Surrogate-model predictions

Q: What does estimated r2SCAN give for the Te–vacancy pair moving on the C sublattice in rock-salt TaC (#225)?
A: The migration barrier is 4.61 eV.

Q: What does surrogate HSE06 give for a P substitutional next to interstitial C in diamond-cubic Ge (#227)?
A: The binding energy (positive if they attract) (P_Ge(+1) + C_i(-1) → P_Ge–C_i(0)) is 0.88 eV.

Task: estimate the surrogate HSE06 result for Hf incorporated on the In sublattice next to Sc incorporated on the Ga sublattice in InGaZnO4 (#10) (an ordered alloy).
Answer: binding energy (positive if they attract) (Hf_In(+1) + Sc_Ga(0) → Hf_In–Sc_Ga(+1)) 0.12 eV

Q: What does ML-predicted HSE06 give for Cd incorporated on the Ga sublattice next to interstitial Cl in GaSb-I?
A: The binding energy (positive if they attract) (Cd_Ga(-1) + Cl_i(+1) → Cd_Ga–Cl_i(0)) is 0.38 eV.

Q: What does ML-estimated HSE06 give for Be incorporated on the Y sublattice next to an Y-site vacancy in cubic Y2O3?
A: The binding energy (positive if they attract) (Be_Y(-1) + v_Y(-3) → Be_Y–v_Y(-4)) is -0.38 eV.

Q: What does ML-estimated HSE06 give for interstitial Cl next to interstitial Li in rutile (TiO2) (remark: shallow levels aren't counted)?
A: The transition level above valence band (+2/+1) is 2.09 eV.

Task: estimate the ML-predicted HSE06 result for C incorporated on the In sublattice next to Na incorporated on the Ga sublattice in CuAu-I ordered InGaAs2 (#115) (an ordered alloy) (remark: shallow levels aren't counted).
Answer: transition level above valence band (0/-1) 0.15 eV

Q: What does ML-r2SCAN give for interstitial Sr (Sr(i)) diffusion in polar orthorhombic HfO2 (#29) (q=+2)?
A: The migration barrier is 2 eV.

Task: estimate the ML-predicted r2SCAN result for interstitial vanadium diffusion in 4H-SiC (#186) (q=+2).
Answer: migration barrier 3.1 eV

Task: estimate the estimated HSE06 result for a B substitutional next to interstitial H in C (#227).
Answer: binding energy (positive if they attract) (between neutral defects) 3.61 eV

Task: estimate the ML-estimated HSE06 result for Ca on In's site next to Na on In's site in zinc-blende InP (F-43m).
Answer: binding energy (positive if they attract) (Fermi level at mid-gap) -0.44 eV

Q: What does ML-estimated HSE06 give for a Ga antisite on the O site next to interstitial F in beta-Ga2O3?
A: The binding energy (positive if they attract) (Ga_O(+1) + F_i(-1) → Ga_O–F_i(0)) is 1.47 eV.

Task: estimate the ML-HSE06 result for a Bi substitutional next to interstitial Li in diamond cubic Si (#227).
Answer: binding energy (positive if they attract) (Bi_Si(0) + Li_i(+1) + e⁻ → Bi_Si–Li_i(0)) 0.18 eV

Q: What does ML-estimated HSE06 give for P incorporated on the Al sublattice next to Si incorporated on the Al sublattice in θ-Al2O3 (#12) (remark: shallow levels aren't counted)?
A: The transition level above valence band (+3/+1) is 3.74 eV.

Q: What does ML-estimated r2SCAN give for the B–vacancy pair moving on the Mg sublattice in rock-salt MgO (#225) (q=-1)?
A: The migration barrier is 2.13 eV.

Task: estimate the ML-HSE06 result for Al incorporated on the Si sublattice next to W incorporated on the Si sublattice in sinoite (Si2N2O) (remark: shallow levels aren't counted).
Answer: transition level above valence band (-1/-2) 5.96 eV

Q: What does ML-predicted HSE06 give for K on Ga's site next to interstitial Ni in wurtzite GaN (P63mc)?
A: The binding energy (positive if they attract) (K_Ga(-2) + Ni_i(+1) → K_Ga–Ni_i(-1)) is 1.63 eV.

Task: estimate the surrogate HSE06 result for Cd incorporated on the Hf sublattice next to Lu incorporated on the Zr sublattice in HfZrO4 (#7) (an ordered alloy).
Answer: binding energy (positive if they attract) (Fermi level at mid-gap) -0.22 eV

Task: estimate the ML-predicted HSE06 result for Lu incorporated on the Si sublattice next to interstitial Cu in alpha-quartz SiO2 (remark: shallow levels aren't counted).
Answer: transition level above valence band (+1/0) 2.6 eV

Q: What does ML-predicted HSE06 give for Zr incorporated on the Be sublattice next to interstitial N in α-BeO?
A: The binding energy (positive if they attract) (Zr_Be(+2) + N_i(-1) → Zr_Be–N_i(+1)) is 3.03 eV.

Task: estimate the ML-predicted r2SCAN result for interstitial Si (Si(i)) diffusion in tetragonal SnO (#129) (q=+2).
Answer: migration barrier 0.99 eV

Task: estimate the surrogate HSE06 result for Fe on Ti's site next to Na on Sr's site in tetragonal SrTiO3 (I4/mcm) (remark: shallow levels aren't counted).
Answer: transition level above valence band (+2/+1) 0.39 eV

Task: estimate the estimated r2SCAN result for interstitial Ta (Ta(i)) diffusion in cuprite Cu2O (#224) (q=+4).
Answer: migration barrier 1.15 eV

Q: What does surrogate HSE06 give for interstitial Sn (Sn(i)) diffusion in bixbyite Sc2O3 (#206) (q=+4)?
A: The migration barrier is 2.13 eV.

Q: What does estimated HSE06 give for Sn incorporated on the Ge sublattice next to interstitial Cu in zinc-blende SiGe (#216) (an ordered alloy) (remark: shallow levels aren't counted)?
A: The transition level above valence band (+1/-1) is 1 eV.

Task: estimate the estimated HSE06 result for a B antisite on the N site next to Y incorporated on the B sublattice in h-BN.
Answer: binding energy (positive if they attract) (between neutral defects) 0.98 eV

Task: estimate the ML-predicted r2SCAN result for the B–vacancy pair moving on the Ti sublattice in hcp Ti (#194).
Answer: migration barrier 1.14 eV

Task: estimate the ML-predicted HSE06 result for Se incorporated on the Te sublattice next to interstitial Co in cubic CdTe.
Answer: binding energy (positive if they attract) (Fermi level at the conduction band's bottom) 0.11 eV

Task: estimate the ML-predicted r2SCAN result for interstitial Si (Si(i)) diffusion in zinc-blende ZnTe (#216) (q=+1).
Answer: migration barrier 0.56 eV

Task: estimate the ML-estimated HSE06 result for Ge incorporated on the Zr sublattice next to Si incorporated on the Zr sublattice in monoclinic ZrO2 (#14).
Answer: binding energy (positive if they attract) (Fermi level at the conduction band's bottom) -0.24 eV

Task: estimate the ML-estimated r2SCAN result for interstitial P (P(i)) diffusion in wurtzite AlN (#186) (q=+3).
Answer: migration barrier 1.48 eV

Task: estimate the ML-predicted HSE06 result for Na incorporated on the B sublattice next to Si incorporated on the As sublattice in cubic BAs (#216).
Answer: binding energy (positive if they attract) (between neutral defects) 0.87 eV